The following values are all machine-learning estimates of the named functional's results, rather than calculations or measurements. Some random noise has been added.

In ML-predicted HSE, the total cluster binding energy associated with the B2PV complex in Si (remark: all defects neutral) is 2.9 eV.
With exchange and correlation described by ML-predicted HSE, the incremental binding energy (separate cluster and interstitial minus the combined complex, all neutral) for the complex formed when interstitial silver joins a vacancy with three Sb on neighbouring lattice sites in Si-I is 3.0 eV.
If you need the pair binding energy (neutral pair from neutral constituents, energy released on pairing) for the Hᵢ–Naᵢ pair in Ge (germanium), ML-predicted HSE gives 0.8 eV.
Going by ML-predicted HSE, the binding energy (positive if they attract) (between neutral defects) for the C-Zr pair (C_Si–Zrᵢ) in Si should be 0.6 eV.
For the complex formed when an interstitial platinum atom joins a vacant site bordered by one B in substitutional positions in Si-I, the ML-predicted HSE interstitial detachment energy (cost of moving the added interstitial far from the cluster, all species neutral) is 5.29 eV.
Note that the ML-predicted HSE binding energy (isolated defects minus complex) for neutral pair from neutral constituents for Pt on Ge's site next to interstitial Ru in diamond-cubic Ge (Fd-3m) is about 1.2 eV.
Property: binding energy of the complex (positive if bound) for neutral pair from neutral constituents; system: the indium–gallium complex (In_Ge–Ga_Si) in zinc-blende Si₀.₅Ge₀.₅ (F4̄3m, ordered alloy phase); ML-predicted HSE value: 0.3 eV.
The entry for the boron–platinum complex (B_i–Pt_Si) in Si (silicon) records the ML-predicted HSE binding energy (positive if they attract) (between neutral defects) as 1.94 eV.
ML-predicted HSE predicts the binding energy of the complex (neutral pair from neutral constituents, positive if bound) for F at the Si position next to an interstitial Cr atom (F_Si–Crᵢ) in zinc blende SiGe (chemically ordered alloy) to be about 2.28 eV.
ML-predicted HSE pair binding energy (neutral defects, energy cost of separating the pair) for a Se_Si-Auᵢ pair in zinc-blende SiGe (compositionally ordered alloy): about 1.20 eV.
Note on an extra tungsten atom between lattice sites added to a monovacancy with one Ga substituted in its first shell in silicon: neutral-interstitial binding energy with ML-predicted HSE is 3.0 eV.
Within ML-predicted HSE, the binding energy (positive if they attract) (between neutral defects) for Zr_i-Pt_Ge in zinc-blende Si0.5Ge0.5 (long-range-ordered alloy) comes to 1.90 eV.
System: the germanium vacancy adjacent to a ruthenium atom occupying a silicon lattice site (V(Ge)–Ru(Si)) in zinc-blende GeSi (#216, alloy with ordered site occupancy); functional: ML-predicted HSE; binding energy (neutral pair from neutral constituents, isolated defects minus complex): 2.6 eV.
In the ML-predicted HSE description of S_i-Cl_i in elemental silicon-I, the binding energy (neutral pair from neutral constituents, isolated defects minus complex) is 0.36 eV.
What does ML-predicted HSE give for the interstitial detachment energy (cost of moving the added interstitial far from the cluster, all species neutral) of the defect in diamond cubic Si (Fd-3m) made by adding the iron interstitial to the dopant-decorated vacancy Zn4V? 2.4 eV.
